Machine-learning estimates, not calculations

MgB2(10-11)/LuNiSb(110) interface
functional: ML-predicted r2SCAN+rVV10
remark: this method failed a lab check: work of separation
work of interfacial separation: 1.94 J m⁻²

MoC(11-20)/Ag2BaS2(0001) interface
functional: ML-predicted r2SCAN+rVV10
remark: this method failed a lab check: work of separation
work of interfacial separation: 1.63 J m⁻²

Immm Nb3B4(001) on Immm V3B4(110)
functional: ML-predicted r2SCAN+rVV10
work of interfacial separation: 4.28 J m⁻²

P4/mmm BaNb4O6(001) on Fm-3m Ag(111)
functional: ML-predicted r2SCAN+rVV10
work of interfacial separation: 1.14 J m⁻²

BAs(111)A/Ge(111) interface
functional: ML-predicted r2SCAN+rVV10
work of interfacial separation: 2.09 J m⁻²

Rh(111) on Mo-ended Mo3Si(001) (A15 structure)
functional: ML-predicted r2SCAN+rVV10
remark: this method has passed no lab check, and failed one on pairs that react
work of separation (WoS): 4.37 J m⁻²

ZrN(110) (rock salt type) with a Na(110) overlayer
functional: ML-predicted r2SCAN+rVV10
remark: this method has passed no lab check, and failed one on pairs that react
work of separation (WoS): 1.24 J m⁻²

P63/mmc Mg(0001) on Fm-3m NbN(100)
functional: ML-predicted r2SCAN+rVV10
work of interfacial separation: 1.36 J m⁻²

NiMnSb(100)/InGaO3(11-20) interface
functional: ML-predicted r2SCAN+rVV10
remark: this method failed a lab check: work of separation
work of interfacial separation: 2.29 J m⁻²

LaS(100)/MoN(10-10) interface
functional: ML-predicted r2SCAN+rVV10
work of interfacial separation: 2.08 J m⁻²

YSi(001)/RbO(011) interface
functional: ML-predicted r2SCAN+rVV10
remark: this method failed a lab check: work of separation
work of interfacial separation: 0.7 J m⁻²

Pd(111)/TiSe2(0001) interface
functional: ML-predicted r2SCAN+rVV10
work of interfacial separation: 1.42 J m⁻²

Cmcm ScSi(111) on Pm-3m FeNi3(100)
functional: ML-predicted r2SCAN+rVV10
work of interfacial separation: 3.76 J m⁻²

Co2MnGa(100)/CuAu(001) interface
functional: ML-predicted r2SCAN+rVV10
work of interfacial separation: 4.35 J m⁻²

I4/mmm TiAl3(001) on Pm-3m ScF3(100)
functional: ML-predicted r2SCAN+rVV10
remark: this method failed a lab check: work of separation
work of interfacial separation: 0.71 J m⁻²

Ti6O(0001)/LaNi2(111) interface
functional: ML-predicted r2SCAN+rVV10
work of interfacial separation: 3.02 J m⁻²

Pbcn Mo2C(010) on P-31m PbSb2O6(11-20)
functional: ML-predicted r2SCAN+rVV10
remark: this method failed a lab check: work of separation
work of interfacial separation: 3.53 J m⁻²

NbPd3(001)/SrF2(110) interface
functional: ML-predicted r2SCAN+rVV10
remark: this method failed a lab check: work of separation
work of interfacial separation: 1.08 J m⁻²

Na(100)/Y5Si3(10-10) interface
functional: ML-predicted r2SCAN+rVV10
work of interfacial separation: 0.92 J m⁻²

P63mc GaN(11-20) on Pnnm InS(100)
functional: ML-predicted r2SCAN+rVV10
work of interfacial separation: 0.79 J m⁻²

Pmmn CuTe(001) on P63/mmc Nb4AlC3(0001)
functional: ML-predicted r2SCAN+rVV10
work of interfacial separation: 1.95 J m⁻²

I4/mcm Fe2B(101) on P42/mnm GeO2(110)
functional: ML-predicted r2SCAN+rVV10
remark: this method failed a lab check: work of separation
work of interfacial separation: 1.28 J m⁻²

Pt(111) on NbC(001) (rock salt structure)
functional: ML-predicted r2SCAN+rVV10
remark: this method has passed no lab check, and failed one on pairs that react
work of separation (WoS): 3.24 J m⁻²

NiSi(011)/NbP(001) interface
functional: ML-predicted r2SCAN+rVV10
work of interfacial separation: 4.03 J m⁻²

Mo2B(001)/ScAl3(100) interface
functional: ML-predicted r2SCAN+rVV10
work of interfacial separation: 4.65 J m⁻²

Bi2Sn2O7(110)/CsBr(110) interface
functional: ML-predicted r2SCAN+rVV10
work of interfacial separation: 0.36 J m⁻²

P63/mmc La(0001) on Pm-3m TbHg(110)
functional: ML-predicted r2SCAN+rVV10
work of interfacial separation: 2.1 J m⁻²

HfSi2(001)/IrGe(011) interface
functional: ML-predicted r2SCAN+rVV10
work of interfacial separation: 2.74 J m⁻²

RhTe(10-10)/Mg(0001) interface
functional: ML-predicted r2SCAN+rVV10
work of interfacial separation: 1.32 J m⁻²

W2C(111)/Mg(10-11) interface
functional: ML-predicted r2SCAN+rVV10
work of interfacial separation: 3 J m⁻²

Zr2Si(001)/Ir(111) interface
functional: ML-predicted r2SCAN+rVV10
work of interfacial separation: 5.5 J m⁻²

Pm-3m YB6(110) on R-3m SrCN2(01-12)
functional: ML-predicted r2SCAN+rVV10
remark: this method failed a lab check: work of separation
work of interfacial separation: 1.79 J m⁻²